Surrogate-model predictions for possibly hypothetical materials (not first-principles results):

ML-r²SCAN gives BMoO4 (P-1, #2) (temperature: 300) a mean lattice thermal conductivity with one isotope of each element at 300 K by the Boltzmann equation in r2SCAN of 14.1 W/(m K).

ML-r2SCAN+rVV10 predicts that K3Sb3Te2WSe6 (P4, #75) (temperature: 300) has a mean lattice thermal conductivity with one isotope of each element at 300 K by the Boltzmann equation in r2SCAN of 0.39 W/(m K).

ML-r2SCAN+rVV10 predicts that Fr2CdS2 (Ibam, #72) has a mean lattice thermal conductivity with one isotope of each element at 300 K by the Boltzmann equation in r2SCAN of 0.71 W/(m K).

ML-r2SCAN+rVV10 predicts that K7Al14Ge7As8P3 (P21) (at 300 K) has an isotopically pure lattice thermal conductivity of 2.82 W/(m K).

ML-r²SCAN gives CPO4 (I-4, #82) (temperature: 300) a mean lattice thermal conductivity with one isotope of each element at 300 K by the Boltzmann equation in r2SCAN of 20.9 W/(m K).

ML-r2SCAN+rVV10 predicts that NaHoSe2 (I4/mcm, #140) (temperature: 300) has a mean lattice thermal conductivity with one isotope of each element at 300 K by the Boltzmann equation in r2SCAN of 2.33 W/(m K).

ML-r²SCAN gives KBaLaF6 (P-6, #174) (at 300 K) an isotopically pure lattice thermal conductivity of 1.99 W/(m K).

ML-r2SCAN+rVV10 gives LaMg2ScMnS6 (P-1, #2) (at 300 K) an isotopically pure lattice thermal conductivity of 1.75 W/(m K).

ML-r2SCAN+rVV10 gives Mg2HgZnSe4 (P21) a mean lattice thermal conductivity with one isotope of each element at 300 K by the Boltzmann equation in r2SCAN of 1.89 W/(m K).

ML-r2SCAN+rVV10 predicts that Ba15TiO17 (Pmm2) (at 300 K) has an isotopically pure lattice thermal conductivity of 1.52 W/(m K).

ML-r²SCAN predicts that Y2MgGeO6 (R-3, #148) has a mean lattice thermal conductivity with one isotope of each element at 300 K by the Boltzmann equation in r2SCAN of 2.94 W/(m K).

ML-r²SCAN predicts that CsAs(PO4)2 (P-3, #147) (at 300 K) has an isotopically pure lattice thermal conductivity of 2.95 W/(m K).

ML-r²SCAN predicts that BaMg2N2 (P-3m1) (at 300 K) has an isotopically pure lattice thermal conductivity of 6.7 W/(m K).

ML-r²SCAN gives Pr2InAlSe2S2 (C2, #5) a mean lattice thermal conductivity with one isotope of each element at 300 K by the Boltzmann equation in r2SCAN of 1.01 W/(m K).

ML-r2SCAN+rVV10 gives BaBPSe4 (P4/nbm, #125) (at 300 K) an isotopically pure lattice thermal conductivity of 1.14 W/(m K).

ML-r2SCAN+U+rVV10 predicts that CsCoF3 (P63/mmc) (at 300 K) has an isotopically pure lattice thermal conductivity of 2.68 W/(m K).

ML-r²SCAN gives K4Ra4PdO8 (I213, #199) a mean lattice thermal conductivity with one isotope of each element at 300 K by the Boltzmann equation in r2SCAN of 1.15 W/(m K).

ML-r²SCAN gives TlPb8O4Br9 (I4/m, #87) (at 300 K) an isotopically pure lattice thermal conductivity of 0.43 W/(m K).

ML-r2SCAN+U predicts that Sr11Eu6SeO19 (Aea2, #41) (at 300 K) has an isotopically pure lattice thermal conductivity of 3.03 W/(m K).

ML-r²SCAN gives Al2BiP (I-42d, #122) a mean lattice thermal conductivity with one isotope of each element at 300 K by the Boltzmann equation in r2SCAN of 20.3 W/(m K).

ML-r²SCAN predicts that GaGeAsO6 (R3, #146) (at 300 K) has an isotopically pure lattice thermal conductivity of 21.0 W/(m K).

ML-r2SCAN+rVV10 predicts that beryllium chloride (BeCl2) (I-42d, #122) has a mean lattice thermal conductivity with one isotope of each element at 300 K by the Boltzmann equation in r2SCAN of 5.9 W/(m K).

ML-r²SCAN predicts that Ba2Cu2UTe5 (C2/m, #12) has a mean lattice thermal conductivity with one isotope of each element at 300 K by the Boltzmann equation in r2SCAN of 1.27 W/(m K).

ML-r²SCAN gives ordered Mg0.5Cd0.5S (Pmc21, #26) (at 300 K) an isotopically pure lattice thermal conductivity of 8.7 W/(m K).

ML-r2SCAN+U gives Mg2MnSbO6 (P21/m, #11) (at 300 K) an isotopically pure lattice thermal conductivity of 6.4 W/(m K).

ML-r2SCAN+U predicts that SrCo7F16 (Fm-3m, #225) (at 300 K) has an isotopically pure lattice thermal conductivity of 3.7 W/(m K).

ML-r2SCAN+rVV10 gives Al5Sb3O3 (Pmm2, #25) (at 300 K) an isotopically pure lattice thermal conductivity of 7.0 W/(m K).

ML-r²SCAN gives Li3InSiO5 (Pna21) (at 300 K) an isotopically pure lattice thermal conductivity of 7.0 W/(m K).

ML-r2SCAN+rVV10 predicts that SrNdCuS3 (Pnma, #62) (temperature: 300) has a mean lattice thermal conductivity with one isotope of each element at 300 K by the Boltzmann equation in r2SCAN of 2.19 W/(m K).

ML-r2SCAN+rVV10 predicts that BeI (P63/mmc, #194) (temperature: 300) has a mean lattice thermal conductivity with one isotope of each element at 300 K by the Boltzmann equation in r2SCAN of 7.4 W/(m K).

ML-r²SCAN gives Cu5Be2C2BS10 (Ama2) (temperature: 300) a mean lattice thermal conductivity with one isotope of each element at 300 K by the Boltzmann equation in r2SCAN of 3.3 W/(m K).

ML-r2SCAN+rVV10 predicts that SbPS (P1, #1) (at 300 K) has an isotopically pure lattice thermal conductivity of 2.94 W/(m K).